According to ML-r²SCAN, Sr2Sc9Ag4Ru2W (I4mm, #107) has a mean interband ε2 from 800 to 2500 nm of 36.2.

According to ML-r²SCAN, Gd2NiPt2Cu (Ibam, #72) has a mean interband ε2 from 800 to 2500 nm of 37.0.

According to ML-r²SCAN, Ca3Cu2Si4 (C2/m, #12) has a mean interband ε2 from 800 to 2500 nm of 16.3.

At the ML-r²SCAN level, CaHfSi (P4/nmm, #129) shows a mean interband ε2 from 800 to 2500 nm of 12.0.